Estimates, from a fitted model

For each compound: ML-estimated energy gap [eV]; ML-estimated highest phonon frequency [cm⁻¹]; ML-estimated volume per atom V₀ [Å³ per atom]; ML-estimated melting point [K]
K₀.₉₂Li₀.₀₈B₂SbO₆ | 4.4 1323 12.09 1408
Li₂Ga₂Te₆Ge | 1.1 346 29.3 864
Ag₀.₉₂₈Na₁.₂₆K₀.₈₁YCl₆ | 4.7 292 26.3 747
Al₀.₈₈Mn₀.₁₂N (aluminum manganese nitride) | 5.0 833 10.87 2350
Tl2PtS2 | 0.9 318 23.6 966
NaErTe₂ (sodium erbium telluride) | 2.2 158 31.0 1573
Ba₂Zn₀.₂Cd₀.₈Se₃ (barium zinc cadmium selenide) | 2.5 199 30.5 1477
ZnGeAg₂S₄ | 2.5 395 21.4 1175
KHgB₀.₃C₂.₇O₃N₃ | 4.0 2285 16.28 539
AlFe₄GeS₉ | 0.70 447 18.34 1303
Sr₂Y₀.₀₃Sc₀.₉₇RuS₆ | 1.0 411 21.3 1454
K0.18Rb2.82Nb2S11 | 2.0 515 26.9 909
Mg₇ZrSb₂N₄ | 1.3 551 15.86 1667
C₉Cl₇.₉Br₀.₁O | 2.3 1612 18.05 514
Co₂AlS₃ (cobalt aluminum sulfide) | 0.77 440 16.25 1371
LiH₃S₂O₆ | 6.8 2337 10.95 443